These calculated values have been blurred a little, so none is exact

HfZrO4 (Pc), Ga_Hf-Sc_Hf pair, an ordered alloy | approximate HSE06 (remark: the host may rearrange around Ga_Hf–Sc_Hf(0)) | binding energy in the neutral charge state: 0.94 eV